At the ML-r2SCAN+U level, W2MoO7(110) (P-1) (from the bulk band edges) shows a VBM depth below vacuum of 5.7 eV.